Within ML-r2SCAN, AlAg on amorphous Al2O3 (remark: a learned potential made the glass) is found to have an unrelaxed work of adhesion of 1.26 J/m2.
a-HfO₂ with a crystalline RuTc metal gate was studied in ML-r2SCAN (remark: a learned potential made the glass), where its unrelaxed work of adhesion equals 1.90 J/m2.
Within ML-r2SCAN, a-Al₂O₃ with a HfRh metal gate (remark: a learned potential made the glass) is found to have an unrelaxed work of adhesion of 2.95 J/m2.
Within ML-r2SCAN, a-HfO₂ with a crystalline NbZrC₂ metal gate, with 7 interfacial O atoms per nm² (remark: a learned potential made the glass) is found to have an unrelaxed work of adhesion of 2.59 J/m2.